Machine-learning estimates, not calculations

Compound, Symmetry, Case, Functional, Result
alpha-quartz silica, P3₂21, aluminum–oxygen defect pair (Al_Si–Oᵢ), ML-HSE, binding energy (positive if they attract) (between neutral defects) 1.67 eV
α-quartz germanium dioxide, -, indium–fluorine defect pair (In_Ge–Fᵢ), ML-HSE, binding energy (positive if they attract) (between neutral defects) 1.15 eV
anatase titanium dioxide, -, gallium–phosphorus defect pair (Ga_Ti–P_Ti), estimated HSE, binding energy (positive if they attract) (Ga_Ti(-1) + P_Ti(+1) → Ga_Ti–P_Ti(0)) 0.33 eV
hexagonal La2O3, P-3m1, Sc on La's site next to interstitial C, ML-predicted HSE, binding energy (positive if they attract) (Sc_La(0) + C_i(-2) → Sc_La–C_i(-2)) 0.69 eV
β-silicon nitride, P6₃/m, silver–magnesium defect pair (Ag_Si–Mg_Si), surrogate HSE, binding energy (positive if they attract) (Ag_Si(+1) + Mg_Si(0) → Ag_Si–Mg_Si(+1)) 1.19 eV
zinc-blende gallium arsenide, -, tin–lithium defect pair (Sn_Ga–Liᵢ), ML-estimated HSE, binding energy (positive if they attract) (Fermi level at mid-gap) -0.32 eV
germanium-I, -, indium–copper defect pair (In_Ge–Cuᵢ), ML-estimated HSE, binding energy (positive if they attract) (Fermi level at the valence band's top) 0.37 eV
monoclinic hafnium oxide, P2₁/c, barium–lanthanum defect pair (Ba_Hf–La_Hf), ML-HSE, binding energy (positive if they attract) (between neutral defects) 0.7 eV
zinc-blende SiGe, F-43m, "interstitial Be next to interstitial Be, an ordered alloy", estimated HSE, binding energy (positive if they attract) (Be_i(0) + Be_i(+2) → Be_i–Be_i(+2)) 0.94 eV
tetragonal strontium titanate, -, complex formed by aluminum on the titanium site and vanadium at an interstitial site, estimated HSE, binding energy (positive if they attract) (Al_Ti(0) + vanadium_i(+3) → Al_Ti–vanadium_i(+3)) 0.5 eV
wurtzite aluminum nitride, -, tin–vacancy defect pair (Sn_Al–V_N), estimated HSE, binding energy (positive if they attract) (Fermi level at the conduction band's bottom) 2.97 eV
4H-silicon carbide, -, boron–chlorine defect pair (B_Si–Cl_Si), ML-HSE, binding energy (positive if they attract) (B_Si(-1) + Cl_Si(+1) → B_Si–Cl_Si(0)) 0.88 eV
bixbyite indium oxide, Ia-3, beryllium–sodium defect pair (Be_In–Naᵢ), surrogate HSE, binding energy (positive if they attract) (Be_In(-1) + Na_i(+1) → Be_In–Na_i(0)) 0.95 eV
cubic Sc2O3, Ia-3, Ti on Sc's site next to Ti on Sc's site, estimated HSE, binding energy (positive if they attract) (Ti_Sc(+1) + Ti_Sc(+1) → Ti_Sc–Ti_Sc(+2)) -0.09 eV
α-alumina, -, niobium–fluorine defect pair (Nb_Al–Fᵢ), estimated HSE, binding energy (positive if they attract) (Nb_Al(-1) + F_i(-1) → Nb_Al–F_i(-2)) 0.18 eV
wurtzite BeO, P63mc, Ba on Be's site next to Mo on Be's site, ML-predicted HSE, binding energy (positive if they attract) (Ba_Be(0) + Mo_Be(0) → Ba_Be–Mo_Be(0)) 0.41 eV
tungstenite (tungsten disulfide), P6₃/mmc, iodine–tellurium defect pair (I_S–Te_S), estimated HSE, binding energy (positive if they attract) (between neutral defects) -0.12 eV
diamond cubic silicon, Fd-3m, potassium–manganese defect pair (K_Si–Mnᵢ), ML-HSE, binding energy (positive if they attract) (Fermi level at the valence band's top) 0.67 eV
2H-molybdenum disulfide, P6₃/mmc, fluorine–iron defect pair (F_S–Fe_Mo), ML-HSE, binding energy (positive if they attract) (F_S(-1) + Fe_Mo(0) → F_S–Fe_Mo(-1)) 0.08 eV
carbon, Fd-3m, phosphorus–nitrogen defect pair (P_C–Nᵢ), ML-HSE, binding energy (positive if they attract) (P_C(+1) + N_i(0) → P_C–N_i(+1)) 0.04 eV
HfSiO4, I41/amd, As on O's site next to In on Si's site, ML-HSE, binding energy (positive if they attract) (As_O(+5) + In_Si(+1) → As_O–In_Si(+6)) 2.89 eV
zinc-blende ZnSe, F-43m, Fe on Zn's site next to interstitial Li, estimated HSE, binding energy (positive if they attract) (between neutral defects) 0.13 eV
alpha-gallium nitride, -, carbon–zirconium defect pair (C_N–Zr_Ga), ML-predicted HSE, binding energy (positive if they attract) (Fermi level at mid-gap) 0.5 eV
Si2N2O, Cmc21, interstitial Na next to interstitial Ni, estimated HSE, binding energy (positive if they attract) (between neutral defects) 1.03 eV